Values estimated by a neural network for known or invented materials

With ML-HSE06 + SOC, we obtain for ZnS0.3125Te0.6875/In0.1875Al0.8125P on AlAs(001) a predicted first layer's gap of 1.71 eV.